Surrogate-model predictions

Q: What does ML-estimated HSE06 hybrid DFT give for the Hf-H pair (Hf_Ga–H_i) in GaN?
A: The binding energy (positive if they attract) (Hf_Ga(+1) + H_i(-1) → Hf_Ga–H_i(0)) is 1.19 eV.

Task: estimate the estimated HSE06 hybrid DFT result for the C-H pair (C_Cu–H_i) in cuprite Cu2O (remark: shallow levels aren't counted).
Answer: transition level below conduction band (+1/0) 1.49 eV

Task: estimate the estimated HSE06 hybrid DFT result for P on O's site next to Zr on Al's site in alpha-Al2O3 (R-3c).
Answer: binding energy (positive if they attract) (P_O(-1) + Zr_Al(+1) → P_O–Zr_Al(0)) 1.09 eV

Task: estimate the ML-predicted HSE06 hybrid DFT result for Be on Mg's site next to interstitial C in MgO (Fm-3m).
Answer: binding energy (positive if they attract) (Be_Mg(0) + C_i(0) → Be_Mg–C_i(0)) 2.02 eV

Q: What does ML-HSE06 hybrid DFT give for the Si-Be pair (Si_Hf–Be_i) in monoclinic HfO2?
A: The binding energy (positive if they attract) (between neutral defects) is 2.04 eV.

Q: What does ML-predicted HSE06 hybrid DFT give for the S-K pair (S_Ge–K_i) in Ge?
A: The binding energy (positive if they attract) (between neutral defects) is 0.7 eV.

Task: estimate the surrogate HSE06 hybrid DFT result for the Ge-Se pair (Ge_Si–Se_O) in alpha-quartz SiO2 (P3221).
Answer: binding energy (positive if they attract) (between neutral defects) 0.53 eV

Q: What does estimated HSE06 hybrid DFT give for the Ga-Mn pair (Ga_i–Mn_i) in β-Ga2O3 (C2/m) (remark: shallow levels aren't counted)?
A: The transition level above valence band (+5/+4) is 1.9 eV.

Task: estimate the ML-predicted r2SCAN meta-GGA result for interstitial Si diffusion in LiTaO3 (R3c) (rhombohedral, charge state +4).
Answer: migration barrier 2.39 eV

Task: estimate the ML-estimated r2SCAN meta-GGA result for interstitial vanadium diffusion in AlAs (charge state +2).
Answer: migration barrier 1.66 eV

Q: What does surrogate HSE06 hybrid DFT give for the Ga-Na pair (Ga_O–Na_La) in hexagonal La2O3 (P-3m1) (remark: shallow levels aren't counted)?
A: The transition level above valence band (+3/+1) is 2.52 eV.

Q: What does ML-HSE06 hybrid DFT give for the Al-Au pair (Al_Si–Au_Si) in Si?
A: The binding energy (positive if they attract) (Al_Si(-1) + Au_Si(0) → Al_Si–Au_Si(-1)) is 0.71 eV.

Q: What does ML-predicted HSE06 hybrid DFT give for Zn on Si's site next to a vacancy of Si in Si2N2O (Cmc21) (remark: shallow levels aren't counted)?
A: The transition level above valence band (-5/-6) is 5.22 eV.

Task: estimate the ML-estimated HSE06 hybrid DFT result for N migration by the interstitial mechanism in GeO2 (P3121) (α-quartz, charge +1).
Answer: migration barrier 1.85 eV

Task: estimate the ML-estimated HSE06 hybrid DFT result for the F-La pair (F_S–La_W) in tungstenite (WS2) (P63/mmc).
Answer: binding energy (positive if they attract) (between neutral defects) 2.29 eV

Task: estimate the surrogate HSE06 hybrid DFT result for the Sc-Be pair (Sc_Zr–Be_i) in monoclinic ZrO2 (P21/c).
Answer: binding energy (positive if they attract) (between neutral defects) 3.84 eV

Q: What does surrogate HSE06 hybrid DFT give for the F-Ti pair (F_O–Ti_Sn) in rutile SnO2 (P42/mnm)?
A: The binding energy (positive if they attract) (F_O(+1) + Ti_Sn(+1) → F_O–Ti_Sn(+2)) is -0.03 eV.

Task: estimate the ML-estimated HSE06 hybrid DFT result for the W-Fe pair (W_Hf–Fe_i) in HfZrO4 (Pc) (an ordered alloy) (remark: shallow levels aren't counted).
Answer: transition level below conduction band (-2/-3) 0.65 eV

Task: estimate the estimated HSE06 hybrid DFT result for the P-Zr pair (P_Hf–Zr_Si) in HfSiO4 (I41/amd).
Answer: binding energy (positive if they attract) (between neutral defects) 0.92 eV

Q: What does estimated HSE06 hybrid DFT give for an interstitial Cr atom neighboring an interstitial vanadium atom in 3C-SiC (F-43m)?
A: The binding energy (positive if they attract) (Fermi level at the conduction band's bottom) is 1.6 eV.

Q: What does ML-estimated HSE06 hybrid DFT give for the C-Li pair (C_i–Li_i) in GaAs?
A: The binding energy (positive if they attract) (between neutral defects) is 1.09 eV.

Q: What does surrogate HSE06 hybrid DFT give for Au on C's site next to Si on C's site in C (Fd-3m)?
A: The binding energy (positive if they attract) (Au_C(-1) + Si_C(0) → Au_C–Si_C(-1)) is 1.42 eV.

Task: estimate the ML-predicted HSE06 hybrid DFT result for the Ge-Be pair (Ge_In–Be_i) in InP.
Answer: binding energy (positive if they attract) (Fermi level at the valence band's top) -0.67 eV

Task: estimate the ML-estimated HSE06 hybrid DFT result for the Na-Nb pair (Na_Sn–Nb_Sn) in alpha-SnO (P4/nmm).
Answer: binding energy (positive if they attract) (Fermi level at the valence band's top) 0.31 eV

Task: estimate the surrogate HSE06 hybrid DFT result for interstitial H next to interstitial Li in 2H-MoS2 (P63/mmc).
Answer: binding energy (positive if they attract) (H_i(-1) + Li_i(+1) → H_i–Li_i(0)) 0.92 eV

Q: What does estimated HSE06 hybrid DFT give for the vacancy-Ni pair (Vac_B–Ni_i) in cubic BAs (remark: shallow levels aren't counted)?
A: The transition level above valence band (+1/0) is 0.08 eV.

Task: estimate the ML-predicted HSE06 hybrid DFT result for Na on Zn's site next to Sn on Zn's site in ZnTe (F-43m).
Answer: binding energy (positive if they attract) (Na_Zn(-1) + Sn_Zn(+2) → Na_Zn–Sn_Zn(+1)) 0.62 eV

Q: What does ML-estimated HSE06 hybrid DFT give for the Ag-Mn pair (Ag_Al–Mn_Al) in AlN?
A: The binding energy (positive if they attract) (Ag_Al(0) + Mn_Al(+2) → Ag_Al–Mn_Al(+2)) is 0.4 eV.

Q: What does estimated r2SCAN meta-GGA give for interstitial Nb diffusion in GaP (charge state +5)?
A: The migration barrier is 2.48 eV.

Q: What does estimated HSE06 hybrid DFT give for interstitial vanadium diffusion in TiO2 (P42/mnm) (rutile, charge state +2)?
A: The migration barrier is 1.56 eV.

Task: estimate the ML-estimated HSE06 hybrid DFT result for the Sr-Ni pair (Sr_Ca–Ni_i) in α-CaF2 (remark: shallow levels aren't counted).
Answer: transition level above valence band (0/-1) 8.69 eV

Task: estimate the estimated HSE06 hybrid DFT result for the S-Si pair (S_O–Si_In) in InGaZnO4 (P2/m) (an ordered alloy).
Answer: binding energy (positive if they attract) (between neutral defects) 0.22 eV